Estimates, from a fitted model

# ML-estimated fundamental band gap [electronvolts]; ML-estimated bulk modulus [GPa]; ML-estimated thermal conductivity [W m⁻¹ K⁻¹]; ML-estimated formation enthalpy [eV/at.]; ML-estimated volume per atom [Å³/atom]
Dy2K3Sb3 is 0.77, 28.0, 1.5, -0.80, 35.0
Br5CsSr2 is 6.0, 16.7, 0.59, -2.38, 37.6
Hg0.97Sn0.03Cl2 is 4.2, 16.3, 0.56, -0.79, 27.8
Cs2Pb3I8 is 2.4, 10.6, 0.28, -0.96, 44.7
K2BaGeSe4 is 2.8, 22.5, 1.0, -1.36, 30.7
Ga1.8Al0.2S3 is 3.2, 46.6, 2.0, -1.06, 21.5
Li7As3Mg is 1.8, 34.8, 3.5, -0.79, 16.95
K2In2SiPb2S8 is 2.5, 23.3, 0.70, -0.90, 26.5
FePdPt2O6 is 0.9, 206, 7.9, -0.91, 11.14
trigonal BaHg2N2 (P-3m1) is 0.9, 60, 2.8, -0.07, 20.0
NaAgZrS3 is 1.9, 47.4, 0.9, -1.31, 20.9
H0.03Si0.97 is 1.1, 87, 38, -0.04, 20.1
PrGaCd0.4Zn0.6As2 is 0.57, 62, 1.7, -0.77, 23.0
Na4Li5CoO6 is 2.2, 71, 3.0, -1.75, 10.57
Cs2TlSbBr6 is 2.1, 16.5, 0.33, -1.29, 39.6
Tl9PrTe6 is 0.45, 29.8, 0.42, -0.49, 32.4